AlIn2Li3Te6 [I-42d] by ML-r2SCAN -> shear modulus 12.6 GPa